Machine-learning estimates, not calculations

| Compound | Functional | Remark | Work of separation [J/m²] |
|---|---|---|---|
| Bi₂TeO₅ (100) on KTaO₃ (100) | ML-r2SCAN+rVV10 | - | 0.39 |
| Ca₃AsN (100) on RbLaS₂ (101̄4) | ML-r2SCAN+rVV10 | - | 0.49 |
| ErMg (111) on Ni₂Ge (001) | ML-r2SCAN+rVV10 | - | 3.67 |
| CoB (110) on CuSbS₂ (001) | ML-r2SCAN+rVV10 | this method failed a lab check: work of separation | 2.19 |
| Nb₃S₄ (101̄0) on MgSb₂O₆ (001) | ML-r2SCAN+rVV10 | this method failed a lab check: work of separation | 2.19 |
| P4mm BaTiO3(100) on P-3m1 Nd2O2Se(01-11) | ML-r2SCAN+rVV10 | - | 1.55 |
| Pt(111) on YAlO3(010) (orthorhombic perovskite structure) | ML-r2SCAN+rVV10 | this method failed a lab check: a work of adhesion's change between two substrates | 1.98 |
| Pm-3m LuMg(110) on P3221 SiO2(10-10) | ML-r2SCAN+rVV10 | this method failed a lab check: work of separation | 3.64 |
| P-6m2 TaN(10-10) on Fm-3m HfC(100) | ML-r2SCAN+rVV10 | - | 1.27 |
| Ni₂Si (100) on ZnWO₄ (110) | ML-r2SCAN+rVV10 | this method failed a lab check: work of separation | 1.63 |
| Nb₄O₅ (100) on Ta₅B₆ (010) | ML-r2SCAN+rVV10 | - | 3.86 |
| CuInTe₂ (103) on rhombohedral MoS₂ (0001) | ML-r2SCAN+rVV10 | - | 0.18 |
| RuSb₂ (010) on B₆As (101̄1) | ML-r2SCAN+rVV10 | - | 1.64 |
| CuGaSe₂ (110) on Sb₂S₃ (100) | ML-r2SCAN+rVV10 | - | 0.27 |
| ZrTe (101̄1) on cubic CsPbBr₃ (110) | ML-r2SCAN+rVV10 | this method failed a lab check: work of separation | 1.28 |
| TaSi₂ (0001) on LaRh (010) | ML-r2SCAN+rVV10 | - | 2.67 |
| Pm-3m NbRh3(111) on Pm-3m Pd3Sn(111) | ML-r2SCAN+rVV10 | - | 4.22 |
| LuS (100) on ZnO (101̄0) | ML-r2SCAN+rVV10 | this method failed a lab check: work of separation | 1.71 |
| Mo₃Si (110) on LaYO₃ (001) | ML-r2SCAN+rVV10 | this method failed a lab check: work of separation | 2.21 |
| R-3m Pt2Te3(0001) on Im-3m W(110) | ML-r2SCAN+rVV10 | - | 2.02 |
| TiSb₂ (101) on Ta₄AlC₃ (0001) | ML-r2SCAN+rVV10 | - | 3.28 |
| Cmcm TaB(001) on P4/nmm BaHCl(101) | ML-r2SCAN+rVV10 | this method failed a lab check: work of separation | 1.33 |
| rhombohedral MoS₂ (0001) on CaO₂H₂ (0001) | ML-r2SCAN+rVV10 | - | 0.28 |
| ThSiO₄ (100) on TbAsO₄ (100) | ML-r2SCAN+rVV10 | - | 1.88 |
| P42/mnm GeO2(101) on Cmc21 Ca3Ti2O7(100) | ML-r2SCAN+rVV10 | - | 1.13 |
| Ir (110) on HgF₂ (110) | ML-r2SCAN+rVV10 | this method failed a lab check: work of separation | 2.34 |
| P213 RuGe(110) on Fd-3m Lu2Ti2O7(110) | ML-r2SCAN+rVV10 | - | 0.97 |
| Ga (010)/SrF₂ (110) interface | ML-r2SCAN+rVV10 | this method failed a lab check: a work of adhesion's change between two substrates | 0.42 |
| Ta (111) on Cu₃Ge (100) | ML-r2SCAN+rVV10 | - | 3.74 |
| P-3m1 CaI2(0001) on F-43m GaN(100) | ML-r2SCAN+rVV10 | - | 0.24 |
| NbIr₃ (111) on GaP (110) | ML-r2SCAN+rVV10 | this method failed a lab check: work of separation | 2.79 |
| SrHg (100) on NaBiO₃ (0001) | ML-r2SCAN+rVV10 | this method failed a lab check: work of separation | 3.86 |